Surrogate-model predictions

formula, functional, remark, result
Pd(001) on HfN(001) (rock salt structure), surrogate r2SCAN+rVV10, "this method has passed no lab check, and failed one on pairs that react", work of separation (WoS) 4 J/m2
Pm-3m SrZrO3(100) on Pnma SrSnO3(010), surrogate r2SCAN+rVV10, -, work of interfacial separation 3.1 J/m2
Aea2 Si2CN4(100) on I-42d CdSnAs2(110), surrogate r2SCAN+rVV10, -, work of interfacial separation 0.8 J/m2
fcc Al(111)/hexagonal MnSb(10-10), surrogate r2SCAN+rVV10, -, work of interfacial separation 1.4 J/m2
cubic TbNiSb(110)/cubic AlAs(110), surrogate r2SCAN+rVV10, -, work of interfacial separation 1.3 J/m2
B27-TiB(101)/orthorhombic Sn2S3(001), surrogate r2SCAN+rVV10, this method failed a lab check: work of separation, work of interfacial separation 3.7 J/m2
TaN(10-11) [P-6m2]/orthorhombic CoB(110), surrogate r2SCAN+rVV10, -, work of interfacial separation 4.8 J/m2
B2 TiTc(100)/monoclinic Sc2Si2O7(010), surrogate r2SCAN+rVV10, this method failed a lab check: work of separation, work of interfacial separation 1.7 J/m2
Fm-3m Li3Sb(110) on I-42d ZnSnP2(110), surrogate r2SCAN+rVV10, -, work of interfacial separation 1.2 J/m2
β′-TaRu(111)/hexagonal GaN(11-20), surrogate r2SCAN+rVV10, this method failed a lab check: work of separation, work of interfacial separation 3.7 J/m2
tetragonal TiAlN2(001) [rock salt (100)]/C15 PrMg2(100), surrogate r2SCAN+rVV10, -, work of interfacial separation 1.7 J/m2
Imma BaPbO3(121) on Pn-3m Cu2O(110), surrogate r2SCAN+rVV10, -, work of interfacial separation 1.6 J/m2
Fm-3m TiC(100) on Fmmm Cs2P3(001), surrogate r2SCAN+rVV10, this method failed a lab check: work of separation, work of interfacial separation 0.3 J/m2
P4/nmm ZrSiS(001) on P42/nmc ZrO2(100), surrogate r2SCAN+rVV10, this method failed a lab check: work of separation, work of interfacial separation 0.8 J/m2
hexagonal TiSe(10-10)/cubic MgPd(100), surrogate r2SCAN+rVV10, -, work of interfacial separation 1.7 J/m2
rhombohedral Bi(01-12)/rhombohedral RbTbS2(10-14), surrogate r2SCAN+rVV10, this method failed a lab check: work of separation, work of interfacial separation 0.4 J/m2
fcc Co(100)/TiSi2(001) [Fddd], surrogate r2SCAN+rVV10, -, work of interfacial separation 4.8 J/m2
cubic ScS(100)/TiO2(100) [P42/mnm], surrogate r2SCAN+rVV10, this method failed a lab check: work of separation, work of interfacial separation 1.4 J/m2
trigonal Sm2O2Se(01-11)/trigonal Se(10-10), surrogate r2SCAN+rVV10, -, work of interfacial separation 0.4 J/m2
fcc Cu(111)/antifluorite K2S(111), surrogate r2SCAN+rVV10, this method failed a lab check: work of separation, work of interfacial separation 0.4 J/m2
B2 TiTc(110)/cubic AlP(110), surrogate r2SCAN+rVV10, this method failed a lab check: work of separation, work of interfacial separation 3 J/m2
CsCl-type NdCd(110)/rhombohedral NaErS2(10-14), surrogate r2SCAN+rVV10, this method failed a lab check: work of separation, work of interfacial separation 1.2 J/m2
Ti-terminated aluminium diboride-structured TiB2(0001) covered by In(101), surrogate r2SCAN+rVV10, "this method has passed no lab check, and failed one on pairs that react", work of separation (WoS) 3.4 J/m2
orthorhombic CoB(110)/cubic CuI(100), surrogate r2SCAN+rVV10, this method failed a lab check: work of separation, work of interfacial separation 1.3 J/m2